These calculated values have been blurred a little, so none is exact.

If approximate r2SCAN+rVV10 is used for monolayer h-BN on NiAl(110), the resulting unrelaxed work of separation W_sep is about 0.55 J/m².
The entry for the 2D heterostructure MoxW1−xS2 (x = 0.5)/GeI2 records the approximate r2SCAN+rVV10 with HSE06 band edges conduction band step from GeI2 to Mo0.5W0.5S2 as -0.4 eV.
Property: ε(-/3-) − E_v; system: a pair made of C substituting for O and F substituting for O in polar orthorhombic hafnium(IV) oxide (Pca2_1); approximate r2SCAN value: about 5.17 eV.
Entry for GaP0.9375Sb0.0625/GaAs on GaAs(001): approximate HSE06+SOC conduction band step from GaP0.9375Sb0.0625 to GaAs = 0.1 eV.
For Ti_i migration in GaAs (gallium monoarsenide) (+1 charge state, unpaired electrons: 3), the approximate r2SCAN barrier to long-range migration in three dimensions is 1.99 eV.
The table lists the approximate HSE06 E_c − ε(0/-) for a pair made of Be substituting for Al and Zr substituting for Al in AlN (aluminium nitride) as about 0.75 eV.
Method: approximate r2SCAN; property: ε(2+/+) − E_v; structure: Hf on Si's site next to interstitial O in alpha-quartz SiO2 (P3221) (remark: Hf_Si–O_i(+1) is lower with its parts further apart); value: 0.39 eV.
If you need the binding energy of the complex for La_Hf^- + La_Hf^- -> (La_Hf-La_Hf)^2- (energy released on pairing) for a pair made of La substituting for Hf and La substituting for Hf in HfZrO4 (hafnium zirconate) (Pc, alloy in an ordered configuration) (remark: La_Hf–La_Hf(-2) can rearrange into a lower defect; La_Hf–La_Hf can rearrange into a lower defect), approximate PBE0 gives about -0.1 eV.
Result for the In0.375Ga0.625As0.625P0.375/InxGa1−xP (x = 0.5625) heterojunction grown on In0.5625Ga0.4375P(001), approximate HSE06+SOC level, conduction band step from In0.375Ga0.625As0.625P0.375 to In0.5625Ga0.4375P: about 0.15 eV.
For a system consisting of In in the Ag matrix (T = 750 K), the approximate r2SCAN solute segregation energy at the strongest trapping site is about -0.26 eV.
In this work, the unrelaxed work of separation for crystalline PtRu on amorphous HfO2, interfacial oxygen 4.5 nm⁻² (remark: a learned potential made the glass) at the approximate r2SCAN level is about 1.14 J/m².
We report the approximate r2SCAN+rVV10 W_sep for tetragonal CuAu(110)/monoclinic Ta2Se3(10-1) as about 1.0 J/m².
The approximate PBE0 result for the ε(+/0) − E_v of a pair made of In substituting for Zn and the Zn vacancy in ZnO (zinc monoxide) is 0.9 eV.
The short answer is that the approximate HSE06 binding energy of the complex for neutral defects (energy released on pairing) for a pair made of Ge substituting for Y and Hf substituting for Y in cubic yttrium sesquioxide is about 2.7 eV.
[approximate r2SCAN] The binding energy of the complex for B_Si^0 + C_N^+ -> (B_Si-C_N)^+ (energy released on pairing) for B on Si's site next to C on N's site in beta-Si3N4 (P63/m) is 1.4 eV.
